Rough figures, taken from calculations and perturbed at random.

Approximate HSE06 + SOC | a SiGe (Ge fraction 0.875)/InAlP (In fraction 0.5) heterostructure, (110) orientation, at the in-plane lattice constant of ZnSe | VBO (Si0.125Ge0.875 relative to In0.5Al0.5P) | about 1.26 eV
The approximate HSE06 + SOC VBO (Si0.0625Ge0.9375 relative to Si0.875Sn0.125) for a SiGe (Ge fraction 0.9375)/SiSn (Sn fraction 0.125) heterostructure, (001) orientation, at the in-plane lattice constant of Ge is about 0.6 eV.
Evaluating the VBO (Si0.9375Ge0.0625 relative to Si0.8125Ge0.1875) for a SiGe (Ge fraction 0.0625)/SiGe (Ge fraction 0.1875) heterostructure, (001) orientation, at the in-plane lattice constant of Si0.75Ge0.25 with approximate HSE06 + SOC gives about -0.22 eV.
For a SiGe (Ge fraction 0.5)/SiGe (Ge fraction 0.75) heterostructure, (001) orientation, at the in-plane lattice constant of Si0.5Ge0.5, the VBO (Si0.5Ge0.5 relative to Si0.25Ge0.75) expected from approximate HSE06 + SOC is about -0.41 eV.
In the approximate dielectric-dependent hybrid + SOC description of β-Al0.5In0.5GaO3/β-Ga2O3 on β-Al0.5In0.5GaO3(001) (remark: this method failed a lab check: barrier for holes), the VBO (β-Al0.5In0.5GaO3 relative to β-Ga2O3) is about 0.35 eV.
For the VBO (Si0.0625Ge0.9375 relative to Si0.53125Ge0.375Sn0.09375) for a SiGe (Ge fraction 0.9375)/Si0.53125Ge0.375Sn0.09375 heterostructure, (001) orientation, at the in-plane lattice constant of Ge, the approximate HSE06 + SOC value is about 0.2 eV.
Using approximate HSE06 + SOC, we find that the VBO (Al0.5Ga0.5As0.9375Sb0.0625 relative to GaAs) for an Al0.5Ga0.5As0.9375Sb0.0625/GaAs heterostructure, (001) orientation, at the in-plane lattice constant of GaAs is about -0.30 eV.
The approximate dielectric-dependent hybrid + SOC VBO (β-Al1.25Ga0.75O3 relative to β-Al0.75Ga1.25O3) for a β-(Al0.625Ga0.375)2O3/β-(Al0.375Ga0.625)2O3 heterostructure, (−201) orientation, at the in-plane lattice constant of β-Al1.25In0.25Ga0.5O3 (remark: this method failed a lab check: barrier for holes) is about 0.2 eV.
We report the approximate dielectric-dependent hybrid + SOC VBO (LaAlO3 relative to CaTiO3) for a LaAlO3/CaTiO3 heterostructure, (001) orientation, at the in-plane lattice constant of CaTiO3 as about 0.04 eV.
Approximate HSE06 + SOC predicts the VBO (In0.5Ga0.5P relative to GaP0.875Sb0.125) for an InGaP (In fraction 0.5)/GaPSb (Sb fraction 0.125) heterostructure, (001) orientation, at the in-plane lattice constant of GaP0.9375Sb0.0625 to be -0.21 eV.
The table lists the approximate HSE06 + SOC VBO (GaAs relative to GaAs0.6875P0.3125) for a GaAs/GaAsP (P fraction 0.3125) heterostructure, (001) orientation, at the in-plane lattice constant of GaAs0.6875P0.3125 as about 0.08 eV.
The VBO (Al0.8125Ga0.1875As0.6875Sb0.3125 relative to In0.75Ga0.25P0.875Sb0.125) for an Al0.8125Ga0.1875As0.6875Sb0.3125/In0.75Ga0.25P0.875Sb0.125 heterostructure, (001) orientation, at the in-plane lattice constant of InP, according to approximate HSE06 + SOC, is -0.05 eV.
Our approximate dielectric-dependent hybrid + SOC estimate of the VBO (SrSn0.75Ti0.25O3 relative to PbTiO3) for a SrSn0.75Ti0.25O3/PbTiO3 heterostructure, (001) orientation, at the in-plane lattice constant of SrSn0.75Ti0.25O3 is about -1.5 eV.
The short answer is that the approximate HSE06 + SOC VBO (In0.5Ga0.5P relative to Hg0.4375Zn0.5625S0.9375Te0.0625) for In0.5Ga0.5P/Hg0.4375Zn0.5625S0.9375Te0.0625 on Ge(110) is 0.5 eV.
If you need the VBO (Zn0.9375Cd0.0625Se relative to ZnS0.1875Se0.8125) for a ZnCdSe (Zn fraction 0.9375)/ZnSSe (Se fraction 0.8125) heterostructure, (110) orientation, at the in-plane lattice constant of ZnSe, approximate HSE06 + SOC gives 0.12 eV.
